| compound | space group | theory | mass per unit volume [g/cc] |
|---|---|---|---|
| GeSnC | I4/mmm | ML-r2SCAN+rVV10 | 5.66 |